# Output of a DFT surrogate for materials that may not exist (not first-principles results)

ML-r2SCAN+rVV10 run on Al(110)/1L-α-In₂Se₃ (tetrahedral In down) junction finished: Wad (unrelaxed) = 0.71 J/m²
ML-r2SCAN+rVV10 run on PtTe/1L-MoSSe (S side down) junction finished: Wad (unrelaxed) = 0.34 J/m²
ML-r2SCAN+rVV10 run on monolayer SnSe2 on VSe2 finished: Wad (unrelaxed) = 0.25 J/m²
ML-r2SCAN+rVV10 run on ZrC(100)/1L-ZrS₃ junction finished: Wad (unrelaxed) = 0.58 J/m²
ML-r2SCAN+rVV10 run on NbS₂/1L-ZrNCl junction finished: Wad (unrelaxed) = 0.24 J/m²
ML-r2SCAN+rVV10 run on Sb(0001)/1L-SnS junction finished: Wad (unrelaxed) = 0.35 J/m²
ML-r2SCAN+rVV10 run on Sc(0001)/1L-WS₂ junction finished: Wad (unrelaxed) = 2.00 J/m²
ML-r2SCAN+rVV10 run on monolayer GaS on RhTe2 finished: Wad (unrelaxed) = 0.24 J/m²
ML-r2SCAN+rVV10 run on Cu(110)/1L-SnS junction finished: Wad (unrelaxed) = 1.42 J/m²
ML-r2SCAN+rVV10 run on NbS₂/1L-WS₂ junction finished: Wad (unrelaxed) = 0.32 J/m²
ML-r2SCAN+rVV10 run on Ir(111)/1L-MoSi₂N₄ junction finished: Wad (unrelaxed) = 0.50 J/m²
ML-r2SCAN+rVV10 run on monolayer MoSSe (Se side down) on VN(100) finished: Wad (unrelaxed) = 0.57 J/m²
ML-r2SCAN+rVV10 run on ZrTe₂/1L-BiOI junction finished: Wad (unrelaxed) = 0.22 J/m²
ML-r2SCAN+rVV10 run on ZrC(100)/1L-Bi₂Te₃ junction finished: Wad (unrelaxed) = 0.51 J/m²
ML-r2SCAN+rVV10 run on monolayer h-BN on NiAl(110) finished: Wad (unrelaxed) = 0.30 J/m²
ML-r2SCAN+rVV10 run on VTe₂/1L-phosphorene junction finished: Wad (unrelaxed) = 0.30 J/m²
ML-r2SCAN+rVV10 run on Ti(112̄0)/1L-MoSSe (S side down) junction finished: Wad (unrelaxed) = 5.00 J/m²
ML-r2SCAN+rVV10 run on VTe₂/1L-ZrSe₂ junction finished: Wad (unrelaxed) = 0.28 J/m²
ML-r2SCAN+rVV10 run on NiTe₂/1L-PtTe₂ junction finished: Wad (unrelaxed) = 0.40 J/m²
ML-r2SCAN+rVV10 run on Y(101̄0)/1L-HfS₂ junction finished: Wad (unrelaxed) = 2.62 J/m²
ML-r2SCAN+rVV10 run on NbN(100)/1L-phosphorene junction finished: Wad (unrelaxed) = 1.57 J/m²
ML-r2SCAN+rVV10 run on monolayer GaTe on Tl(0001) finished: Wad (unrelaxed) = 0.37 J/m²
ML-r2SCAN+rVV10 run on Bi(011̄2)/1L-α-In₂Se₃ (tetrahedral In down) junction finished: Wad (unrelaxed) = 0.28 J/m²
ML-r2SCAN+rVV10 run on RuAl(110)/1L-HfS₂ junction finished: Wad (unrelaxed) = 1.61 J/m²
ML-r2SCAN+rVV10 run on monolayer PtTe2 on Mo(111) finished: Wad (unrelaxed) = 2.62 J/m²
ML-r2SCAN+rVV10 run on Pd(100)/1L-ZrS₃ junction finished: Wad (unrelaxed) = 2.33 J/m²
ML-r2SCAN+rVV10 run on PtTe/1L-SnS₂ junction finished: Wad (unrelaxed) = 0.26 J/m²
ML-r2SCAN+rVV10 run on monolayer GaTe on In(001) finished: Wad (unrelaxed) = 0.31 J/m²
ML-r2SCAN+rVV10 run on ZrC(100)/1L-Bi₂Se₃ junction finished: Wad (unrelaxed) = 0.57 J/m²
ML-r2SCAN+rVV10 run on Mg(0001)/1L-PdS₂ junction finished: Wad (unrelaxed) = 2.98 J/m²
ML-r2SCAN+rVV10 run on VS₂/1L-α-In₂Se₃ (octahedral In down) junction finished: Wad (unrelaxed) = 0.25 J/m²
ML-r2SCAN+rVV10 run on CoSi₂(111)/1L-Sb₂Te₃ junction finished: Wad (unrelaxed) = 0.66 J/m²